Learned estimates of DFT results for possibly hypothetical materials (not simulated directly):

ML-r2SCAN+U+rVV10 predicts that SrCrSn2F8 (P-1) has an electron band mass of 0.97 m_0.
ML-DFT-r2SCAN predicts that orthorhombic lanthanum indium selenide (La₃InSe₆) (Cmc2₁, #36) has an electron band mass of 0.98 m_0.
ML-r2SCAN+rVV10 predicts that C4H5CdN2O4As (P21/c) has an electron band mass of 4.5 m_0.
ML-DFT-r2SCAN gives monoclinic potassium gold hafnium oxide (KAu₃Hf₂O₆) (C2/m, #12) an electron band mass of 0.62 m_0.
ML-DFT-r2SCAN predicts that rhombohedral BiCs₆B₂₄H₂₄Cl₅ (R3̄m, #166) has an electron band mass of 0.75 m_0.
ML-r2SCAN+rVV10 gives monoclinic VCs₂Te₂Se (C2/m, #12) an electron band mass of 3.2 m_0.
ML-DFT-r2SCAN gives KYO2 (C2/c) an electron band mass of 0.63 m_0.
ML-r2SCAN+U gives monoclinic NiZnTe₃O₈ (C2, #5) an electron band mass of 3.0 m_0.
ML-r2SCAN+U+rVV10 predicts that tetragonal cesium zinc iodide (Cs₃ZnI₇) (P4/mbm, #127) has an electron band mass of 1.22 m_0.
ML-r2SCAN+rVV10 gives MgGa2Te4 (I-42m) an electron band mass of 0.204 m_0.
ML-DFT-r2SCAN predicts that monoclinic lithium cerium plutonium sulfide (Li₃Ce₂PuS₆) (C2/m, #12) has an electron band mass of 18.6 m_0.
ML-r2SCAN+U gives monoclinic potassium lead manganese bromide (KPbMnBr₅) (C2/c, #15) an electron band mass of 1.42 m_0.
ML-DFT-r2SCAN predicts that Sr8Hg7BeS16 (P-1) has an electron band mass of 0.45 m_0.
ML-DFT-r2SCAN gives orthorhombic indium thorium fluoride (In₂ThF₁₁) (Ibam, #72) an electron band mass of 1.23 m_0.
ML-r2SCAN+U gives K2ZrW3O12 (R-3m) an electron band mass of 1.43 m_0.
ML-DFT-r2SCAN gives monoclinic Mg₁₃Si₆C₂N₁₄ (P2₁/c, #14) an electron band mass of 0.35 m_0.
ML-r2SCAN+rVV10 predicts that monoclinic K₂Ag₃Te₄PbAu (C2/m, #12) has an electron band mass of 0.28 m_0.
ML-DFT-r2SCAN gives monoclinic GaAgTeO₆ (P2₁/c, #14) an electron band mass of 3.4 m_0.
ML-r2SCAN+U gives orthorhombic Mg₅SnO₁₀B₂ (Pnma, #62) an electron band mass of 0.49 m_0.
ML-r2SCAN+U gives cuspidine-type Ga₂Gd₄O₉ an electron band mass of 0.49 m_0.
ML-r2SCAN+U predicts that CsVFe3F9 (R-3m) has an electron band mass of 5.4 m_0.
ML-r2SCAN+U gives orthorhombic cesium potassium cerium fluoride (Cs₂KCeF₆) (Immm, #71) an electron band mass of 0.69 m_0.
ML-HSE06 with spin-orbit coupling where it matters, over all directions gives triclinic Ca₂B₈O₁₅ (P1̄, #2) an electron band mass of 6.8 m_0.
ML-r2SCAN+U gives LaMn3Ga4O12 (Im-3) an electron band mass of 8.9 m_0.